{"compound": "monoclinic B2H4CdIN5", "space_group": "No. 14", "method": "ML-r²SCAN+rVV10", "effective mass (holes) [m₀]": 2.65}
{"compound": "monoclinic CsZn4CdBiSb8", "space_group": "No. 4", "method": "ML-r²SCAN+rVV10", "effective mass (holes) [m₀]": 0.45}
{"compound": "C28H22P2Cl2O8", "space_group": "P-1", "method": "ML-r²SCAN+rVV10", "effective mass (holes) [m₀]": 9.0}
{"compound": "monoclinic neodymium magnesium vanadium oxide Nd2MgVO6", "space_group": "No. 14", "method": "ML-r²SCAN+U", "effective mass (holes) [m₀]": 9.9}